Compound; Symmetry; Theory; Result
GdAl3(GaO3)4; R32, no. 155; ML-r²SCAN shifted to the HSE06 gap; Abbe number 60.2
Mg4Sc2Cd3S10; P4/m, no. 83; ML-r²SCAN; phonon contribution to the Helmholtz free energy (T = 200 K) 18.7 meV per atom